Estimates, from a fitted model

Table. ML-estimated Poisson's ratio σ.
Zr6AlAuN4: 0.27
LiCrCo: 0.29
Na7S6SbO24: 0.26
Ti5Ge4: 0.24
Sn0.99Cd0.01: 0.34
Na0.4Li0.6: 0.35
La2SrAl2O7: 0.25
YbGa4Al8: 0.29